Machine-learning estimates for real and hypothetical materials (not calculations).

[ML-r²SCAN] thorium zinc hydride (Th₂ZnH₄) (I4/mcm): predicted electronic band gap = 0.0 eV
[ML-r2SCAN+rVV10] silver tin fluoride (AgSnF₇) (P6₃22): predicted electronic band gap = 1.1 eV
[ML-r2SCAN+rVV10] Nd7V7Te8Se12 (R-3m) (remark: 4f levels left out): predicted electronic band gap = 0.0 eV
[ML-r²SCAN] SrY6NbAl16 (P1): predicted electronic band gap = 0.0 eV
[ML-r²SCAN] Sr6MgAl (I4/mmm): predicted electronic band gap = 0.0 eV
[ML-r2SCAN+U] Ca3LaTi4O12 (Pm): predicted electronic band gap = 0.0 eV
[ML-r²SCAN] Zr₂Ni₅GeB₈ (R3): predicted electronic band gap = 0.0 eV
[ML-r²SCAN] lanthanum vanadium nickel phosphide (LaVNiP₂) (I4̄m2): predicted electronic band gap = 0.0 eV
[ML-r²SCAN] Y₈GeP₃Se₄ (R3̄m): predicted electronic band gap = 0.0 eV
[ML-TASK] magnesium zirconium tin nitride (Mg₉Zr₅Sn₄N₁₈) (C2/m): predicted electronic band gap = 2.4 eV
[ML-r2SCAN+rVV10] EuIn₂PS₂ (I4̄m2): predicted electronic band gap = 0.0 eV
[ML-r²SCAN] cesium lithium aluminum hydride (Cs₃LiAl₄H₁₆) (P4/nbm): predicted electronic band gap = 4.0 eV